ML-r²SCAN+rVV10 gives H2SiBr6 in Pnma a single-crystal elastic constant C44 of 3.9 GPa.
ML-r²SCAN+rVV10 gives Pd₂PtTe₆ in C2/m a single-crystal elastic constant C44 of 30.9 GPa.
ML-r²SCAN+rVV10 gives CaAlSbSe in R3m a single-crystal elastic constant C44 of 20.7 GPa.
ML-r²SCAN gives SrSiAl₂ in R3̄m a single-crystal elastic constant C44 of 44.4 GPa.
ML-r²SCAN gives La₅Al₄Ni₂SnIr in C2/m a single-crystal elastic constant C44 of 40.7 GPa.
ML-r²SCAN gives FeRu5La4 in P4/mmm a single-crystal elastic constant C44 of 24.2 GPa.
ML-r²SCAN+rVV10 and r²SCAN predicts that RaSr₃I₆O in P6₃mc has a single-crystal elastic constant C44 of 11.5 GPa.
ML-r²SCAN gives MgAl in Cmcm a single-crystal elastic constant C44 of 27.1 GPa.
ML-r²SCAN gives MnCr₁₄Ge₃Se₂₈ in P2₁ a single-crystal elastic constant C44 of 31.9 GPa.
ML-r²SCAN+rVV10 predicts that B₂H₆OHf₂ in R3m has a single-crystal elastic constant C44 of 25.8 GPa.
ML-r²SCAN predicts that Ni₃AlSnSe₂ in R3̄m has a single-crystal elastic constant C44 of 36.1 GPa.
ML-r²SCAN gives AgMoTeO₆ in P3̄1c a single-crystal elastic constant C44 of 10.2 GPa.
ML-r²SCAN+U predicts that CuCoF₅ in P1̄ has a single-crystal elastic constant C44 of 32.3 GPa.
ML-r²SCAN gives Nb₂₆Zn₂₁Mo₂Pd₇Rh₁₄ in P2₁/m a single-crystal elastic constant C44 of 74.1 GPa.
ML-r²SCAN+rVV10 gives BaZrSb₂ in R3̄m a single-crystal elastic constant C44 of 49.0 GPa.
ML-r²SCAN gives La₅Sc₅Pt₆ in Amm2 a single-crystal elastic constant C44 of 14.7 GPa.
ML-r²SCAN gives La₅YSe₆ in P3̄ a single-crystal elastic constant C44 of 54.9 GPa.
ML-r²SCAN gives Ti9SiAs3 in Cm a single-crystal elastic constant C44 of 85.9 GPa.
ML-r²SCAN+rVV10 gives Rb₃Li₃ScAs₄Se₄ in P1̄ a single-crystal elastic constant C44 of 14.1 GPa.
ML-r²SCAN gives Zn₂FeIr₂ in Immm a single-crystal elastic constant C44 of 77.0 GPa.
ML-r²SCAN gives Sr₄ZnAu₃ in Pmm2 a single-crystal elastic constant C44 of 19.1 GPa.
ML-r²SCAN predicts that Ba₃Fe₁₀GeO₂₀ in C2/m has a single-crystal elastic constant C44 of 51.4 GPa.
ML-r²SCAN predicts that La₂IrPtAl₄ in Amm2 has a single-crystal elastic constant C44 of 28.2 GPa.
ML-r²SCAN gives YZr₄N₄ in I4/m a single-crystal elastic constant C44 of 114.9 GPa.
ML-r²SCAN predicts that SrAg4Sb2 in R-3m has a single-crystal elastic constant C44 of 8.1 GPa.
ML-r²SCAN predicts that Ti₂V₆Zn₂Ir in C2/m has a single-crystal elastic constant C44 of 66.1 GPa.
ML-r²SCAN+U gives Ga₁₀O₁₁ in P1̄ a single-crystal elastic constant C44 of 48.0 GPa.
ML-r²SCAN gives CaY₄Ge₄Te in Pmmn a single-crystal elastic constant C44 of 37.5 GPa.
ML-r²SCAN gives Y₃Ga₄Al₇ in C2/m a single-crystal elastic constant C44 of 57.8 GPa.
ML-r²SCAN+rVV10 gives MnSn₄Te₅ in I4 a single-crystal elastic constant C44 of 18.1 GPa.
ML-r²SCAN predicts that LaPdAlSi₂ in I4̄m2 has a single-crystal elastic constant C44 of 66.4 GPa.
ML-r²SCAN+U gives CaIn₃F₉ in P2₁/m a single-crystal elastic constant C44 of 24.9 GPa.